These calculated values have been blurred a little, so none is exact.

Result for a silicon–titanium defect pair (SiC–TiSi) in 4H-SiC (P6_3mc), approximate hybrid DFT (HSE06) level, Ec − ε(3+/+): about 3.17 eV.
Approximate hybrid DFT (HSE06) puts the Ec − ε(3+/+) for Ge on Al's site next to a vacancy of O in α-Al2O3 (R-3c) (remark: Ge_Al–v_O can rearrange into a lower defect) at 5.4 eV.
The approximate hybrid DFT (HSE06) prediction for the Ec − ε(3+/2+) of a nitrogen–scandium defect pair (NO–ScHf) in HfO2 (Pca2_1) is about 4.9 eV.
Approximate hybrid DFT (HSE06) predicts the Ec − ε(0/-) for a magnesium–manganese defect pair (MgGa–MnGa) in hexagonal GaN to be about 2.0 eV.
Q: What is the approximate hybrid DFT (HSE06) Ec − ε(3+/0) for oxygen-site nitrogen (NO) in rhombohedral perovskite LaAlO3? A: 3.82 eV.
For Hf on La's site next to Si on La's site in hexagonal La2O3 (P-3m1) (remark: the host may rearrange around Hf_La–Si_La(0)), we find the approximate hybrid DFT (HSE06) Ec − ε(2+/0) to be 0.63 eV.
The entry for an aluminum–aluminum defect pair (AlSi–AlSi) in beta-SiC records the approximate hybrid DFT (HSE06) Ec − ε(0/-) as about 1.9 eV.
Q: What is the approximate hybrid DFT (HSE06) Ec − ε(0/-) for a nitrogen–nitrogen defect pair (NO–NO) in argutite (GeO2)? A: 0.9 eV.
We report the approximate hybrid DFT (HSE06) Ec − ε(+/0) for an indium–lanthanum defect pair (InHf–LaHf) in monoclinic HfO2 (P2_1/c) (remark: the host may rearrange around In_Hf–La_Hf(+1); a lower state of In_Hf–La_Hf(+1) may be missing; the host may rearrange around In_Hf–La_Hf(0)) as 5.48 eV.
For the Ec − ε(-/2-) for a beryllium–silicon defect pair (BeB–SiAs) in cubic BAs (F-43m), the approximate hybrid DFT (HSE06) value is about 1.15 eV.
